Rough figures, taken from calculations and perturbed at random

* diamond, interstitially diffusing Sn, q = +2: approximate r2SCAN (remark: r2SCAN's barrier changed by -0.55 eV from the smaller supercell to the larger, so it may not be converged in the cell's size; In r2SCAN a form with the displaced host atom further from the guest, or the host further rearranged, lies up to 0.5 eV below the lowest compact form) migration enthalpy (in all three dimensions) 3.98 eV
* Sc2O3, mobile interstitial B [+3], bixbyite: approximate r2SCAN migration energy (in all three dimensions) 2.09 eV
* CaF2 (space group Fm-3m), Pd(i) with charge 0, fluorite-type: approximate r2SCAN migration barrier (in all three dimensions) 0.83 eV
* BN (space group F-43m), zinc migration by the interstitial mechanism, zinc-blende, charge +2: approximate HSE06 migration barrier (in all three dimensions) 1.29 eV
* GaAs, -3 state of B on Ga moving with a neighbouring V_Ga, zinc-blende: approximate r2SCAN energy barrier for diffusion (excluding formation) (in all three dimensions) 2.63 eV
* MgO, interstitial Pd atoms in the +2 charge state, rock-salt: approximate r2SCAN migration barrier (in all three dimensions) 0.8 eV
* GeO2 (space group P42/mnm), Ga_Ge–V_Ge pair with charge -5, rutile: approximate r2SCAN (remark: The guest and the vacancy have formal charges of one sign, so they may repel, and be kept together only by the definition) migration energy (along [1 -1 0]) 3.33 eV
* ZrO2 (space group P42/nmc), N on interstitial sites [+3], tetragonal: approximate r2SCAN (remark: The lowest form's or the saddle's largest moves, in the smaller cell and then in HSE06, add up to over 0.8 Å, so HSE06's value is less sure) diffusion barrier (in all three dimensions) 1.13 eV